amorphous Al66Si28Ca6 oxide | ML-r²SCAN+rVV10 (remark: a learned potential made the glass) | density ρ 2.86 g/cm^3
Bi2MnGeS6 (space group R3), (10-14) surface | ML-DFT-r2SCAN | E$_{surf}$ 0.30 J m-2
Ag$_2$ZnGeTe$_4$ (space group I$\bar{4}$2m), neutral missing Zn atom ($\mathrm{v_{Zn}}$), Zn-rich | ML-r²SCAN+rVV10 | defect formation energy 1.35 eV
Li$_2$SrSnO$_4$ (space group I$\bar{4}$2m) | ML-DD-r²SCANH with spin-orbit coupling | predicted band gap E$_g$ 6.18 eV
Rb2TlSb (space group P21/m), Sb on Rb's site | ML-r²SCAN with HSE06 band edges (remark: further charges may be stable) | (+/0) thermodynamic transition level above the valence band edge 0.38 eV
In$_{0.25}$Al$_{0.1875}$Ga$_{0.5625}$N/ZnO heterojunction on GaN(10$\bar{1}$0) | ML-HSE06 + SOC (remark: this method failed a lab check) | conduction band lineup (ZnO measured from In$_{0.25}$Al$_{0.1875}$Ga$_{0.5625}$N) 0.03 eV
Ba$_4$Bi$_2$O (space group I4mm), missing Bi atom ($\mathrm{v_{Bi}}$) | ML-r²SCAN+rVV10 with HSE06 band edges (remark: further charges may be stable) | (+/0) thermodynamic transition level above the valence band edge 1.08 eV
TaRh$_3$/CdTe(001) interface | ML-r²SCAN with HSE06 band edges (remark: this method failed a lab check) | n-type Schottky barrier height 0.60 eV
amorphous Hf$_{0.51}$Zr$_{0.33}$Sc$_{0.16}$O$_{1.1}$N$_{0.54}$ | ML-r²SCAN with HSE06's shift (remark: a learned potential made the glass; this method failed a lab check) | predicted Tauc band gap 3.44 eV
amorphous As$_{32}$S$_{32}$Si$_{15}$Ga$_{11}$Ge$_{10}$ | ML-r²SCAN+D3 (remark: a learned potential made the glass) | predicted band gap excluding tail states 1.68 eV
amorphous Si$_{0.62}$Ba$_{0.25}$B$_{0.13}$O$_{0.84}$N$_{0.56}$ | ML-r²SCAN+rVV10 (remark: a learned potential made the glass) | density ρ 3.49 g/cm^3
amorphous P$_2$O$_5$-ZrO$_2$-SnO$_2$-Bi$_2$O$_3$ (28.2 mol% SnO$_2$, 20.8 mol% P$_2$O$_5$ and 13.4 mol% Bi$_2$O$_3$, balance ZrO$_2$) | ML-DFT-r2SCAN (remark: a learned potential made the glass) | static dielectric constant 14.2
Sr$_2$Sn$_3$ (space group Immm), (110)-oriented surface | ML-DFT-r2SCAN | work function 3.41 eV
CuAs$_3$ (space group I$\bar{4}$2d), (111)-oriented surface | ML-r²SCAN+rVV10 | work function 4.86 eV
amorphous SiO$_2$-Al$_2$O$_3$-P$_2$O$_5$ (31 mol% Al$_2$O$_3$ and 6.9 mol% P$_2$O$_5$, balance SiO$_2$) | ML-DFT-r2SCAN (remark: a learned potential made the glass) | static dielectric constant 5.15
K$_2$Ag$_5$Rh$_5$ (space group Pmmm), (110)-oriented surface | ML-DFT-r2SCAN | work function 3.28 eV
P43212 Y2Ge2O7(100) on R-3m Ba3V2O8(0001) | ML-r²SCAN+rVV10 (remark: this method failed a lab check) | work of separation W$_{sep}$ 0.71 J m-2
amorphous S$_{60}$Sb$_{20}$As$_{14}$Ge$_6$ | ML-r²SCAN+rVV10 (remark: a learned potential made the glass) | density ρ 3.53 g/cm^3
amorphous As59Sc31Y10 oxynitride with 30% N | ML-DFT-r2SCAN (remark: a learned potential made the glass) | energy of formation -2.08 eV per atom
Ba$_4$Al$_5$SiAsO$_{12}$ (space group I$\bar{4}$), (100)-oriented surface | ML-DFT-r2SCAN | ionization energy 3.15 eV
In$_{0.25}$Ga$_{0.75}$As$_{0.25}$P$_{0.75}$/InAs heterojunction on InP(001) | ML-HSE06 + SOC (remark: this method failed a lab check) | conduction band lineup (InAs measured from In$_{0.25}$Ga$_{0.75}$As$_{0.25}$P$_{0.75}$) -0.59 eV
C$_3$H$_8$MgN$_2$O$_6$ (space group P2$_1$2$_1$2$_1$) | ML-r²SCAN+rVV10 | CBM effective mass 7.0 mₑ
SrSn$_3$Br$_8$ (space group R$\bar{3}$m) | ML-r²SCAN+rVV10 | valence-band hole effective mass 1.44 mₑ
amorphous Hf39La35Ta13Al13 oxide | ML-r²SCAN+rVV10 (remark: a learned potential made the glass) | elastic modulus 108 GPa
Li$_3$MgGa$_2$ (space group P6$_3$/mmc), interchange of one Li atom and one Mg atom, charge: 0 | ML-DFT-r2SCAN | formation energy of a pair of neighbouring anti-site defects 0.16 eV
Zn(0001) on SiO2(0001) (quartz structure) | ML-r²SCAN+rVV10 with HSE06 band edges | n-type Schottky barrier height 2.30 eV
film of Mg(0001) on zircon-structured ZrSiO$_4$(100) | ML-r²SCAN+rVV10 (remark: this method failed a lab check) | work of separation W$_{sep}$ 0.79 J m-2
P-3m1 PdTe2(0001) on I4/mmm Ca4Bi2O(001) | ML-r²SCAN+rVV10 with HSE06 band edges (remark: this method failed a lab check) | n-type Schottky barrier height 1.21 eV
orthorhombic AlInN$_2$(100) [wurtzite (11-20)] covered by cubic CdTe(110) | ML-r²SCAN+rVV10 with HSE06 band edges | valence band lineup (CdTe measured from AlInN$_2$) 0.91 eV
amorphous S$_{46}$Te$_{46}$As$_8$ | ML-r²SCAN+D3 (remark: a learned potential made the glass) | energy of formation 0.08 eV per atom
β-Al0.5In0.25Ga1.25O3/β-AlGaO3 on β-Ga2O3(−201) | an ML model of a dielectric-dependent hybrid + SOC (remark: this method failed a lab check) | conduction band lineup (β-AlGaO$_3$ measured from β-Al$_{0.5}$In$_{0.25}$Ga$_{1.25}$O$_3$) 0.55 eV
Ti2AlN on AlN(0001) | ML-DFT-r2SCAN | interfacial energy -0.46 J m-2